Surrogate-model predictions

crystal	method	remark	result
Mo₃Si(100) (Pm3̄n) covered by Ti₃Se₄(101̄0) (P6₃/m)	ML-estimated r²SCAN+rVV10	-	separation work 2.46 J m⁻²
P63/mcm Zr5Si3(0001) on P63/mmc Ru(0001)	ML-estimated r²SCAN+rVV10	-	separation work 4.52 J m⁻²
SiC₂N₄(110) (Pn3̄m) covered by ZrRu(110) (Pm3̄m)	ML-estimated r²SCAN+rVV10	this method failed a lab check: work of separation	separation work 1.27 J m⁻²
NaCl(110) (Fm3̄m) covered by BaNbO₃(110) (Pm3̄m)	ML-estimated r²SCAN+rVV10	this method failed a lab check: work of separation	separation work 1.08 J m⁻²
TiAl(101) on ZrSiO₄(100) (zircon structure)	ML-estimated r²SCAN+rVV10	this method failed a lab check: a work of adhesion's change between two substrates	ideal work of separation (W_sep) 1.34 J m⁻²
HfS₂(0001) (P3̄m1) covered by TaGe₂(0001) (P6₂22)	ML-estimated r²SCAN+rVV10	this method failed a lab check: work of separation	separation work 0.76 J m⁻²
Bi₂O₂Se(101) (I4/mmm) covered by MoP₂(111) (Cmc2₁)	ML-estimated r²SCAN+rVV10	this method failed a lab check: work of separation	separation work 0.79 J m⁻²
YF₃(101) (Pnma) covered by Ir₂P(111) (Fm3̄m)	ML-estimated r²SCAN+rVV10	this method failed a lab check: work of separation	separation work 0.37 J m⁻²
AlP(100) (F4̄3m) covered by ZnIn₂Te₄(100) (I4̄)	ML-estimated r²SCAN+rVV10	-	separation work 1.44 J m⁻²
R-3m RbErO2(0001) on I-42d MgSiAs2(001)	ML-estimated r²SCAN+rVV10	-	separation work 0.34 J m⁻²
ZnSnP₂(101) (I4̄2d) covered by CrO₂(101) (P4₂/mnm)	ML-estimated r²SCAN+rVV10	this method failed a lab check: work of separation	separation work 1.12 J m⁻²
BaAu₂P₄(001) (Fddd) covered by FeAl₆(100) (Cmcm)	ML-estimated r²SCAN+rVV10	this method failed a lab check: work of separation	separation work 1.96 J m⁻²